Estimates, from a fitted model

For each compound: ML-estimated thermal conductivity κ [W/(m K)]; ML-estimated highest phonon frequency [meV]; ML-estimated θ_D [K]; ML-estimated formation enthalpy [eV/atom]; ML-estimated melting point [kelvin]
Ca4As2Te [I-42d]: 1.5 32.8 280 -1.5 1796
Ga2GeSe6Zn: 1.6 37.7 240 -0.68 1155
sodium terbium lutetium fluoride NaTb0.3Lu0.7F4: 3.0 58.5 350 -4.0 1199
rhodium iridium antimonide Rh3Ir3Sb4: 11 30.1 240 -0.37 1526
Cl4OTe: 1.2 100 150 -0.65 309
C2Cl9Ga2K: 0.9 123 160 -1.1 379
NZnSn: 22 66.9 270 0.03 953
Cu3S4Si: 2.7 61.1 340 -0.53 1236
Fe21Ir4SbTi: 11 41.1 360 -0.10 1589
zinc lanthanum aluminum sulfide ZnLaAlS4: 1.2 57.6 310 -1.7 1509
Rb3P (rubidium phosphide): 0.76 19.0 140 -0.34 873
Ag2AsO6RbTi: 0.9 109 300 -1.7 1164
silver aluminum selenide Ag7Al3Se8: 0.28 47.2 170 -0.51 1067
HfS0.67Se1.33: 5.0 37.2 200 -1.6 1642
Rb3Bi2I6Cl3: 0.24 26.8 120 -1.1 796
Cl0.3Br0.7F: 0.9 79.2 140 -0.59 231
hafnium cobalt antimonide Hf3Co3Sb4: 4.7 32.2 330 -0.62 1764
barium iridium titanium oxide Ba4IrTi3O12: 1.6 94.9 400 -3.0 1849
europium barium fluoride Eu0.03Ba0.97F2: 4.0 33.5 270 -4.2 1582
NbCu3S3.79Se0.21: 3.5 53.7 290 -0.71 1401
erbium copper phosphide ErCuP2: 23 40.7 310 -0.9 1453
zinc magnesium sulfide Zn0.9Mg0.1S: 6.6 45.9 340 -1.1 1738
iron vanadium niobium oxide Fe2.57V0.2068Nb0.0132O4: 6.5 87.2 550 -1.8 1694
SrCl2O7H2: 1.2 231 300 -0.9 575